# Approximate values from a learned model for materials that may not exist (not first-principles results)

When In0.9375Ga0.0625Sb/In0.8125Al0.1875Sb on InSb(001) is calculated with ML-HSE06 + spin-orbit coupling (remark: this method failed a lab check), the barrier height for electrons going from In0.9375Ga0.0625Sb to In0.8125Al0.1875Sb is 0.23 eV.

We ran ML-HSE06 + spin-orbit coupling on Zn0.625Cd0.375Se/InAs0.5625P0.4375 on InP(001) (remark: this method failed a lab check) and found that its barrier height for electrons going from Zn0.625Cd0.375Se to InAs0.5625P0.4375 is -0.31 eV.

We ran ML-HSE06 + spin-orbit coupling on ZnCdTe (Zn fraction 0.1875)/Zn0.1875Cd0.8125S0.6875Se0.3125, pseudomorphic on CdTe(001) (remark: this method failed a lab check) and found that its barrier height for electrons going from Zn0.1875Cd0.8125Te to Zn0.1875Cd0.8125S0.6875Se0.3125 is -0.68 eV.

We ran ML-HSE06 + spin-orbit coupling on In0.4375Ga0.5625P/In0.5625Ga0.4375P on InP(110) (remark: this method failed a lab check) and found that its barrier height for electrons going from In0.4375Ga0.5625P to In0.5625Ga0.4375P is -0.01 eV.

When InAlP (In fraction 0.125)/AlAsP (P fraction 0.4375), pseudomorphic on Al0.875Ga0.125As(001) is calculated with ML-HSE06 + spin-orbit coupling (remark: this method failed a lab check), the barrier height for electrons going from In0.125Al0.875P to AlAs0.5625P0.4375 is 0.11 eV.

When InGaSb (In fraction 0.375)/Al0.25Ga0.75As0.0625Sb0.9375, pseudomorphic on GaSb(001) is calculated with ML-HSE06 + spin-orbit coupling (remark: this method failed a lab check), the barrier height for electrons going from In0.375Ga0.625Sb to Al0.25Ga0.75As0.0625Sb0.9375 is 0.25 eV.

We ran ML-HSE06 + spin-orbit coupling on GaAs0.5Sb0.5/InAs on InAs(001) (remark: this method failed a lab check) and found that its barrier height for electrons going from GaAs0.5Sb0.5 to InAs is -0.46 eV.

When Si0.65625Ge0.28125Sn0.0625/AlGaAs (Al fraction 0.125), pseudomorphic on In0.5625Al0.4375P(001) is calculated with ML-HSE06 + spin-orbit coupling (remark: this method failed a lab check), the barrier height for electrons going from Si0.65625Ge0.28125Sn0.0625 to Al0.125Ga0.875As is 0.32 eV.